Estimated by a model fitted to DFT

| Formula | Method | Remark | Result |
|---|---|---|---|
| orthorhombic CaAg (010)/tetragonal copper dialuminide (101) junction | surrogate r2SCAN+rVV10 | - | ideal work of separation (W_sep) 1.76 J/m2 |
| nickel (111)–B-terminated zirconium diboride (0001) interface | surrogate r2SCAN+rVV10 | this method has passed no lab check, and failed one on pairs that react | separation work 5.42 J/m2 |
| monoclinic tantalum trisulfide (10-2)/hexagonal Nb3Se4 (10-10) junction | surrogate r2SCAN+rVV10 | - | ideal work of separation (W_sep) 1.1 J/m2 |
| cubic lead sulfide (110)/pyrochlore gadolinium titanate (110) junction | surrogate r2SCAN+rVV10 | - | ideal work of separation (W_sep) 0.54 J/m2 |
| osmium (0001)–scandium nitride (001) interface | surrogate r2SCAN+rVV10 | this method failed its lab check | separation work 2.22 J/m2 |
| orthorhombic ditungsten carbide (010)/cubic lead sulfide (110) junction | surrogate r2SCAN+rVV10 | this method failed a lab check: work of separation | ideal work of separation (W_sep) 2.05 J/m2 |
| R-3m NaInS2(10-14) on Pnma CaSnO3(010) | surrogate r2SCAN+rVV10 | - | ideal work of separation (W_sep) 1.48 J/m2 |
| hexagonal niobium disilicide (0001)/MAX-phase Ti2GaN (0001) junction | surrogate r2SCAN+rVV10 | - | ideal work of separation (W_sep) 4.9 J/m2 |